Y2Ni3CuP4 (space group P-4m2) | ML-DFT-r2SCAN | Young's modulus 167 GPa
orthorhombic AgAs3Sn2 (space group Imm2, orthorhombic) | ML-DFT-r2SCAN | Young's modulus 58 GPa
rhombohedral AlPZr6 (space group R-3, rhombohedral) | ML-DFT-r2SCAN | Young's modulus 104 GPa
monoclinic Hf8N7 (space group C2/m, monoclinic) | ML-DFT-r2SCAN | Young's modulus 368 GPa
trigonal BiSnTe3 (space group P321, trigonal) | ML-r2SCAN+D4 | Young's modulus 24.5 GPa
Co2RuO4 (space group I-42d) | ML-DFT-r2SCAN | Young's modulus 125 GPa
LaAg6Ru6 (space group Immm) | ML-DFT-r2SCAN | Young's modulus 126 GPa
monoclinic BiMg2NaO6 (space group C2/m, monoclinic) | ML-r2SCAN+U+rVV10 | Young's modulus 96 GPa
tetragonal BaHfNNi (space group P4/nmm, tetragonal) | ML-DFT-r2SCAN | Young's modulus 85 GPa
rhombohedral BiCuSe2 (space group R-3m, rhombohedral) | ML-r2SCAN+rVV10 | Young's modulus 34.4 GPa
monoclinic AcCa2Co3O15Sr4Y2 (space group Cc, monoclinic) | ML-r2SCAN+U | Young's modulus 157 GPa
hexagonal Bi7K3O9S3 (space group P6_3, hexagonal) | ML-DFT-r2SCAN | Young's modulus 31.7 GPa
monoclinic Ag3Au2NiP3 (space group C2/c, monoclinic) | ML-DFT-r2SCAN | Young's modulus 72 GPa
Mg3SbCl3 (space group Pm-3m) | ML-DFT-r2SCAN | Young's modulus 72 GPa
triclinic CuGe3Mn8NiSi3 (space group P1, triclinic) | ML-DFT-r2SCAN | Young's modulus 158 GPa
tetragonal GeIr2LaSi (space group I4mm, tetragonal) | ML-DFT-r2SCAN | Young's modulus 237 GPa
monoclinic Au4CaIrPdSr (space group Cm, monoclinic) | ML-DFT-r2SCAN | Young's modulus 81 GPa
orthorhombic Be2O4Pb (space group Pbam, orthorhombic) | ML-DFT-r2SCAN | Young's modulus 215 GPa
rhombohedral Ca3O6Se (space group R-3, rhombohedral) | ML-DFT-r2SCAN | Young's modulus 138 GPa
hexagonal Rh15W4 (space group P6_3/m, hexagonal) | ML-DFT-r2SCAN | Young's modulus 386 GPa
Ni2SnP (space group Pnma) | ML-DFT-r2SCAN | Young's modulus 157 GPa
monoclinic Hf2O6W (space group C2/m, monoclinic) | ML-r2SCAN+U+rVV10 | Young's modulus 289 GPa
Nb4Al3ZnCo4 (space group Cmc21) | ML-DFT-r2SCAN | Young's modulus 225 GPa
rhombohedral Ho2Pt9Si15Tb4 (space group R-3m, rhombohedral) | ML-DFT-r2SCAN | Young's modulus 186 GPa
tetragonal C4Ir4Mo (space group I4/m, tetragonal) | ML-DFT-r2SCAN | Young's modulus 365 GPa
tetragonal CaPd2Tb2 (space group P4/mbm, tetragonal) | ML-DFT-r2SCAN | Young's modulus 50 GPa
triclinic Ho4O12Sn3 (space group P-1, triclinic) | ML-DFT-r2SCAN | Young's modulus 207 GPa
monoclinic CrCuMgS3 (space group P2_1/m, monoclinic) | ML-DFT-r2SCAN | Young's modulus 92 GPa
monoclinic Cu2O9V4 (space group C2/c, monoclinic) | ML-r2SCAN+U | Young's modulus 159 GPa
tetragonal AsCo2Mn3O12 (space group I4_1/a, tetragonal) | ML-r2SCAN+U | Young's modulus 240 GPa
Sr5Ir2O8 (space group Immm) | ML-DFT-r2SCAN | Young's modulus 159 GPa
orthorhombic Ag7Al6Ni2Rh (space group Amm2, orthorhombic) | ML-DFT-r2SCAN | Young's modulus 113 GPa